## Na$_{4}$Ce$_{7}$Cu$_{3}$TeO$_{22}$ (space group Cm, monoclinic)
ML-r2SCAN+U results
shear modulus: 50 GPa

## LaSe$_{2}$ (space group P2$_{1}$/c, monoclinic)
ML-DFT-r2SCAN results
shear modulus: 36.3 GPa

## Ca$_{3}$Ag$_{2}$In (space group P4/mmm, tetragonal)
ML-DFT-r2SCAN results
shear modulus: 20.0 GPa

## Tl2PbSiS4 (space group C2/c, no. 15)
ML-r2SCAN+rVV10 results
shear modulus: 11.0 GPa

## Ni$_{15}$Sn$_{10}$Mo$_{3}$C$_{2}$ (space group R$\bar{3}$m, rhombohedral)
ML-DFT-r2SCAN results
shear modulus: 51 GPa

## Ba$_{4}$PtAg$_{2}$ (space group C2/m, monoclinic)
ML-DFT-r2SCAN results
shear modulus: 8.9 GPa

## Ba$_{7}$CaSi$_{32}$Pd$_{32}$ (space group Immm, orthorhombic)
ML-DFT-r2SCAN results
shear modulus: 44.9 GPa

## Si$_{3}$Ni$_{3}$Ge$_{3}$Os$_{2}$Pt (space group Pmn2$_{1}$, orthorhombic)
ML-DFT-r2SCAN results
shear modulus: 93 GPa